Machine-learning estimates, not calculations

Q: What does ML-estimated r²SCAN+rVV10 give for trigonal Ta2C(0001)/c-BN(111)B (remark: this method failed a lab check: work of separation)?
A: The work of separation is 3.1 J/m².